# Learned estimates of DFT results for real and hypothetical materials (not simulated directly)

monolayer WS$_2$ on a Ru(10-11) electrode by ML-r2SCAN+rVV10 → unrelaxed work of separation W$_{sep}$ 1.58 J/m^2
Ti$_2$InN(0001) on top of CdF$_2$(111) by ML-r2SCAN+rVV10 (remark: this method failed a lab check) → work of separation W$_{sep}$ 2.90 J/m^2
Ca$_3$BiN(100) on top of CuGaS$_2$(103), coincidence cell 2 by ML-r2SCAN+rVV10 (remark: this method failed a lab check) → work of separation W$_{sep}$ 1.70 J/m^2
P-3m1 CaMg2As2(10-11) on P63/m Ba4Ta2O9(0001) by ML-r2SCAN+rVV10 (remark: this method failed a lab check) → work of separation W$_{sep}$ 0.82 J/m^2
Ti$_4$Cr$_4$AsN$_7$ (R-3m, #166) by ML-r2SCAN+rVV10 → shear modulus of elasticity 148 GPa
AlWO$_4$(20-1) on top of ZnO(10-10) by ML-r2SCAN+rVV10 (remark: this method failed a lab check) → work of separation W$_{sep}$ 0.91 J/m^2
Rb$_2$YPuO$_6$ (Fm-3m, #225), (110)-oriented surface, from the bulk band edges by ML-HSE06 → ionization energy 7.05 eV
Pd(110) on top of Co$_2$FeRh(111) [Fm-3m] by ML-r2SCAN+rVV10 (remark: this method failed a lab check) → work of separation W$_{sep}$ 4.64 J/m^2
GeMoO$_4$ (P-43m, #215) by ML-r2SCAN+U → hole eff. mass 3.22 m_0
HgGaAlGeAs4 (Pc) by ML-HSE06 → predicted band gap 1.03 eV
ScSF (P4/nmm, #129), F-on-S antisite (F$_\text{S}$), defect formation energy minimized over growth conditions by ML-r2SCAN with HSE06 band edges (remark: further charges may be stable) → defect formation energy E^f for a mid-gap Fermi level -0.15 eV
Rh(001) on KCl(110) (rock salt structure) by ML-r2SCAN+rVV10 with HSE06 band edges → n-type barrier height 2.57 eV
Rb$_2$AgAuCl$_6$ (I4/mmm, #139) by ML-r2SCAN+rVV10 → hole eff. mass 0.36 m_0
a-Y$_{0.7}$Ta$_{0.3}$O$_{1.8}$/GaN by ML-r2SCAN with hybrid band edges (remark: a learned potential made the glass; this method failed a lab check) → ΔE$_c$ (barrier for electrons) 1.58 eV
La$_3$IrC$_4$ (C2/m, #12) by ML-r²SCAN → ρ(300 K) 68 μΩ·cm
β-AlIn0.25Ga0.75O3/β-AlIn0.5Ga0.5O3 on β-Al0.5Ga1.5O3(010) by an ML model of a dielectric-dependent hybrid + SOC (remark: this method failed a lab check) → hole barrier from β-AlIn$_{0.25}$Ga$_{0.75}$O$_3$ into β-AlIn$_{0.5}$Ga$_{0.5}$O$_3$ -0.06 eV
CuPbF6 (P-1), (010) surface by ML-r2SCAN+rVV10 → ionization energy 8.78 eV
Cu$_4$BeSe$_2$S$_7$ (Cc, #9), (010)-oriented surface by ML-r²SCAN → ionization energy 5.21 eV
C$_7$ZrO$_{16}$ (P1, #1), V$_\text{O}$ migration, ion charge: -2, path: the easiest by ML-r2SCAN on a learned potential's paths → migration barrier E$_m$ 0.83 eV
MoCl$_2$ (P6$_3$/mmc, #194) by ML-rev-vdW-DF2 → formation energy per atom -0.93 eV/atom
K$_3$P(10-10)/AlAs(100) heterointerface by ML-r2SCAN+rVV10 with HSE06 band edges → hole barrier from K$_3$P into AlAs 0.75 eV
TiIr$_3$/AlN(000-1) contact by ML-r2SCAN with HSE06 band edges (remark: this method failed a lab check) → n-type barrier height 2.74 eV
a-Zn$_{0.56}$Al$_{0.2}$W$_{0.19}$In$_{0.05}$O$_{1.505}$ by ML-r2SCAN with HSE06's shift (remark: a learned potential made the glass; this method failed a lab check) → predicted E$_{Tauc}$ 3.89 eV
CaY$_2$ScSe$_4$ (P2/m, #10) by ML-r²SCAN → bulk modulus K 76 GPa